Values estimated by a neural network for possibly hypothetical materials (not calculations).

ML-HSE run on TlNa2RbI4(121) slab [#10], from the bulk band edges finished: valence band maximum below the vacuum level = 5.85 eV